Q: What does ML-HSE06 with spin–orbit coupling give for the junction between In0.875Al0.125As and Al0.625Ga0.375As0.375Sb0.625 (substrate: InP(001)) (remark: this method failed a lab check)?
A: The conduction band lineup (second layer measured from the first layer) is 1.05 eV.

Task: estimate the ML-r2SCAN+rVV10 with HSE06 band edges result for the cubic V3Sb(100)/cubic RbI(100) contact (remark: this method failed a lab check).
Answer: Schottky barrier Φn 1.05 eV